Crystal	Functional	Remark	Result
P4/nmm BiOF(001) on P4/nmm LaOF(100)	ML-r2SCAN+rVV10 with HSE06 band edges	-	VBM of BiOF relative to LaOF -1.1 eV
cubic ScPdSb(110)/rhombohedral KTbS$_2$(10-14)	ML-r2SCAN+rVV10 with HSE06 band edges	4f levels left out	VBM of ScPdSb relative to KTbS$_2$ 2.5 eV